Estimates for ideal, clean interfaces

TaGe<sub>2</sub>(0001) (P6<sub>2</sub>22)/Al<sub>2</sub>O<sub>3</sub>(0001) (R-3c) was studied in ML-predicted r²SCAN+rVV10 (remark: this method failed a lab check: work of separation), where its work of separation equals 1.52 J/m².

Ir<sub>2</sub>P(110) (Fm-3m)/YNiSb(110) (F-43m) was studied in ML-predicted r²SCAN+rVV10 (remark: this method failed a lab check: work of separation), where its work of separation equals 2.76 J/m².

Within ML-predicted r²SCAN+rVV10, YPd<sub>3</sub>(111) (Pm-3m)/Ag<sub>3</sub>Sn(100) (Pmmn) is found to have a work of separation of 2.69 J/m².

Within ML-predicted r²SCAN+rVV10, TiW(111) (Fd-3m) [bcc (111)]/Ca<sub>4</sub>As<sub>2</sub>O(101) (I4/mmm) (remark: this method failed a lab check: work of separation) is found to have a work of separation of 1.91 J/m².

Within ML-predicted r²SCAN+rVV10, the Ta(110)/Zr-terminated Zr<sub>2</sub>SnC(0001) (211 MAX type) interface (remark: this method has passed no lab check, and failed one on pairs that react) is found to have a work of separation of 4.09 J/m².

Within ML-predicted r²SCAN+rVV10, P4/mmm Ba2Nb5O9(001) on Im-3m Mo(110) is found to have a work of separation of 2.06 J/m².

Within ML-predicted r²SCAN+rVV10, Li(110) (Im-3m)/KTaO<sub>3</sub>(110) (Pm-3m) (remark: this method failed a lab check: work of separation) is found to have a work of separation of 1.56 J/m².

Within ML-predicted r²SCAN+rVV10, TaSb<sub>2</sub>(20-1) (C2/m)/ZrSiO<sub>4</sub>(110) (I4<sub>1</sub>/amd) (remark: this method failed a lab check: work of separation) is found to have a work of separation of 0.34 J/m².

Within ML-predicted r²SCAN+rVV10, P4/mmm FePt(001) on P212121 As2O5(100) (remark: this method failed a lab check: work of separation) is found to have a work of separation of 2.88 J/m².

Within ML-predicted r²SCAN+rVV10, NbB<sub>2</sub>(10-11) (P6/mmm)/Mg<sub>2</sub>Si(110) (Fm-3m) (remark: this method failed a lab check: work of separation) is found to have a work of separation of 2.26 J/m².

the Ce(001)/N-terminated Ta<sub>2</sub>N(11−21) (ε-Fe2N type) interface was studied in ML-predicted r²SCAN+rVV10 (remark: this method has passed no lab check, and failed one on pairs that react), where its work of separation equals 2.88 J/m².

Within ML-predicted r²SCAN+rVV10, Co<sub>2</sub>FeAl(111) (Fm-3m)/NbP(101) (I4<sub>1</sub>md) is found to have a work of separation of 4 J/m².

Within ML-predicted r²SCAN+rVV10, CoSi(100) (P2<sub>1</sub>3)/CuAu(001) (P4/mmm) is found to have a work of separation of 3.36 J/m².

Fd-3m YIr2(100) on F-43m CuI(100) was studied in ML-predicted r²SCAN+rVV10 (remark: this method failed a lab check: work of separation), where its work of separation equals 1.39 J/m².

Within ML-predicted r²SCAN+rVV10, Ni<sub>2</sub>Ge(001) (Pnma)/SiO<sub>2</sub>(100) (I-42d) (remark: this method failed a lab check: work of separation) is found to have a work of separation of 2.19 J/m².

Within ML-predicted r²SCAN+rVV10, Fm-3m PtSn2(110) on P-3m1 MgCl2(0001) (remark: this method failed a lab check: work of separation) is found to have a work of separation of 0.22 J/m².